Rough figures, taken from calculations and perturbed at random

Compound & System & Functional & Trap level E$_{t}$ − E$_{v}$ (0/+) [eV] \\
\hline
corundum (aluminium oxide) & pair made of a Zr-for-Al substitution and a Ti-for-Al substitution & approximate HSE06 & 5 \\